Properties predicted by machine learning for possibly hypothetical materials:

crystal & space group & method & transverse acoustic velocity [km s⁻¹] \\
\hline
La$_2$RhPtSi$_4$ (lanthanum rhodium platinum silicide) & Amm2 & ML-DFT (r2SCAN) & 2.83 \\
Sm$_2$CoScO$_6$ (samarium cobalt scandium oxide) & P2$_1$/m & ML-r²SCAN+U & 3.59 \\
Ba8Ag5Au & I-4 & ML-DFT (r2SCAN) & 1.162 \\
Sc$_4$GeTeSe$_2$ & C2/m & ML-DFT (r2SCAN) & 3.11 \\
Mg$_2$GeH$_4$Zn & P4/mmm & ML-DFT (r2SCAN) & 2.76 \\
BiTiPdAs$_2$ (bismuth titanium palladium arsenide) & I-4 & ML-DFT (r2SCAN) & 1.63 \\
Sc$_2$Ni$_4$GeGa & I4/mmm & ML-DFT (r2SCAN) & 2.68 \\
Sr$_4$Ca$_8$Te$_9$O$_3$ & C2/c & ML-r²SCAN+rVV10 & 2.40 \\
AlGaC3N6 & P1 & ML-DFT (r2SCAN) & 3.48 \\
PdMg$_3$Cu$_8$ intermetallic & R3m & ML-DFT (r2SCAN) & 2.53 \\
dimagnesium germanide & P-62m & ML-DFT (r2SCAN) & 3.24 \\
Sr$_3$Ca$_9$As$_6$P$_2$O$_{32}$ & Cmcm & ML-r²SCAN+rVV10 & 3.35 \\
La$_2$Ni$_{21}$Br$_6$ (lanthanum nickel bromide) & P3m1 & ML-DFT (r2SCAN) & 2.04 \\
Nd$_5$Pd$_2$Bi intermetallic & I-43m & ML-DFT (r2SCAN) & 1.42 \\
KRbMg$_2$Cd$_3$TeS$_5$ & Ibca & ML-r²SCAN+rVV10 & 1.90 \\
CsSnTeSe2 & P-1 & ML-r²SCAN+rVV10 & 1.29 \\
C$_4$H$_5$RhP$_9$ & P-1 & ML-r²SCAN+rVV10 & 2.65 \\
CuNiMnO$_4$ (copper nickel manganese oxide) & P4$_3$22 & ML-r²SCAN+U & 3.46 \\
Ta$_2$Al$_{14}$CoGe$_2$Rh & Cmcm & ML-DFT (r2SCAN) & 3.87 \\
EuFe$_4$As$_{12}$ (europium iron arsenide) & Im-3 & ML-DFT (r2SCAN) & 3.47 \\
Y$_6$BiTe$_5$ (yttrium bismuth telluride) & R3m & ML-DFT (r2SCAN) & 2.16 \\
Zr2Sc8Pd13Au6 & C2/m & ML-DFT (r2SCAN) & 2.11 \\
Hf3Rh4Ge & P4/mmm & ML-DFT (r2SCAN) & 1.87 \\
Al$_2$CuO$_4$ (aluminum copper oxide) & I4/mmm & ML-DFT (r2SCAN) & 4.31 \\
Pt$_3$InZn$_2$ intermetallic & Cmcm & ML-DFT (r2SCAN) & 1.93 \\
NiFe$_4$S$_8$ (nickel iron sulfide) & P6$_3$/mmc & ML-DFT (r2SCAN) & 3.69 \\
LaBiTe3 & Cmcm & ML-DFT (r2SCAN) & 1.63 \\
Cu$_2$Se$_2$S$_5$ & P-1 & ML-DFT (r2SCAN) & 1.82 \\
Ag$_4$Sb$_4$Se$_3$S$_9$ & Pnma & ML-DFT (r2SCAN) & 1.66 \\
Li$_3$Y$_2$ScN$_4$ (lithium yttrium scandium nitride) & Pnnm & ML-DFT (r2SCAN) & 4.64 \\
K3Li3V2Se4O4 & P21/c & ML-DFT (r2SCAN) & 1.95 \\
CaYbSc$_5$As$_4$ (calcium ytterbium scandium arsenide) & Pnma & ML-DFT (r2SCAN) & 3.04 \\